Surrogate-model predictions

compound  space group  system  method  remark  result
monoclinic HfO2  -  Ti on Hf's site next to interstitial H  surrogate HSE06  shallow levels aren't counted  position of the +1/0 level above the VBM 3.36 eV
4H-SiC  -  Be occupying one C site and Sb occupying one C site on neighbouring sites  ML-HSE06  -  neutral binding energy 3.4 eV
alpha-Al2O3  R-3c  P at an Al site paired with a Co atom at an interstitial site  estimated HSE06  shallow levels aren't counted  transition level above valence band (+5/+4) 0.27 eV